Estimates, from a fitted model

# ML-estimated indentation hardness [HV]; ML-estimated average atomic volume [Å³]; ML-estimated bulk modulus K [GPa]
CuGeKO3, 380 16.0 46.1
Ge0.95Ir0.05O, 460 15.9 49.0
Fe0.95Ir0.05Si2, 1300 12.6 174
CrNiS, 460 13.4 110
P2Si2O, 787 18.2 45.9
ErCr0.9Ti0.1B4, 2500 9.8 220
Ge4LuMn, 582 17.4 99
GaNb, 744 16.4 166